At the ML-DD-RSH-CAM level, H in an interstitial position in RbLa₂CuS₄ (space group Cmcm, orthorhombic) (remark: further charges may be stable) shows a transition level above valence band (+1/0) of 2.11 eV.